ML estimates for materials that may not exist (not calculations):

* Pm-3m NdHg(110) on Pm-3m YB6(111): ML-r2SCAN+rVV10 (remark: this method failed a lab check) work of separation 1.87 J m-2
* NdSF(001) (P4/nmm) covered by VRh3(100) (Pm-3m): ML-r2SCAN+rVV10 with HSE06 band edges (remark: this method failed a lab check; 4f levels left out) barrier height ΦBn -0.16 eV
* tetragonal MgMo2P2 (201) surface (P4/mbm, No. 127): ML-r2SCAN meta-GGA specific surface energy 1.34 J m-2
* non-crystalline Sb-Se-Ge-S (24 at.% Se, 16 at.% Ge and 4 at.% S, balance Sb): ML-r2SCAN+rVV10 (remark: a learned potential made the glass) energy of formation from the elements 0.00 eV atom⁻¹